This document contains no calculations or measurements, only machine-learned estimates of what each named method would give. Some random noise has been added.

The entry for an interface between a-Al2Mg2O5 and Si(001) containing the Ta_i defect (remark: an idealized interface; a learned potential made the glass) records the ML-predicted DFT-r2SCAN dopant segregation energy as -0.74 eV.
For a system consisting of palladium at an interstitial site at the interface of SiGe(001) with an overlayer of Mo (bcc) (remark: an idealized interface), the ML-predicted DFT-r2SCAN segregation energy (dopant energy at the best interface site minus that inside the semiconductor) is -1.4 eV.
Q: What is the ML-predicted DFT-r2SCAN bulk-to-interface transfer energy (dopant energy at the best interface site minus that in the semiconductor) for an interstitial silver atom located at the Si(110)/VGe2 boundary (remark: an idealized interface)? A: -2.11 eV.
For a system consisting of the sulfur interstitial at the SiGe(001) face beneath a layer of V5Si3 (relaxed from COD 1539602) (remark: an idealized interface), the ML-predicted DFT-r2SCAN energy of segregation (dopant at the optimal interface site minus dopant in the semiconductor) is -2.8 eV.
For the dopant segregation energy (best interface site relative to the semiconductor interior, negative if the interface is preferred) for bismuth occupying one Si site at the junction of RhGa (relaxed from COD 1540930) and SiGe(110) (remark: an idealized interface), the ML-predicted DFT-r2SCAN value is -1.4 eV.
